At the ML-HSE06 level, a Sb dopant on a Si site (SbSi) in Na2SiO2(OH)2·4H2O (P-1) (remark: further charges may be stable) shows a transition level above valence band (+1/0) of 3.90 eV.
At the ML-r2SCAN with HSE06 band edges level, an O dopant on a N site (ON) in Mg4ZrN4 (P-1) (remark: further charges may be stable) shows a transition level above valence band (+1/0) of 2.35 eV.
According to ML-r2SCAN with HSE06 band edges, a H interstitial (H_i) in Ca(N3)2 (Fddd) (remark: further charges may be stable) has a transition level above valence band (+1/0) of 2.21 eV.
At the ML-r2SCAN+rVV10 with HSE06 band edges level, a Si dopant on a Sb site (SiSb) in cubic CsK2Sb (remark: further charges may be stable) shows a transition level above valence band (+1/0) of 0.49 eV.
At the ML-DD-RSH-CAM level, a Ta-on-Al antisite defect (TaAl) in Al4TaNb3O16 (Pm) (remark: further charges may be stable) shows a transition level above valence band (+1/0) of 4.93 eV.
According to ML-r2SCAN+rVV10 with HSE06 band edges, a Cl dopant on an O site (ClO) in Sr4SbAsO (I4mm) (remark: further charges may be stable) has a transition level above valence band (+1/0) of 1.73 eV.
According to ML-DD-RSH-CAM, a Bi interstitial (Bi_i) in Cs6Y7Bi7Se24 (R-3) (remark: further charges may be stable) has a transition level above valence band (+1/0) of 1.84 eV.
At the ML-r2SCAN+rVV10 with HSE06 band edges level, a N dopant on an O site (NO) in laurionite-type Ba(OH)I (remark: further charges may be stable) shows a transition level above valence band (+1/0) of 1.75 eV.
At the ML-HSE06 level, an O vacancy (VO) in Ca5P2O2 (Ima2) (remark: further charges may be stable) shows a transition level above valence band (+1/0) of 1.44 eV.
At the ML-DD-RSH-CAM level, a Ta-on-Y antisite defect (TaY) in YTaO4 (P2/c) (remark: further charges may be stable) shows a transition level above valence band (+1/0) of 5.54 eV.
According to ML-DD-RSH-CAM, a C dopant on an O site (C_O) in αII-VO(PO4) (remark: further charges may be stable) has a transition level above valence band (+1/0) of 3.23 eV.
At the ML-r2SCAN with HSE06 band edges level, a H interstitial (H_i) in Cu2ZnGeSe4 (I-42m) (remark: further charges may be stable) shows a transition level above valence band (+1/0) of 0.76 eV.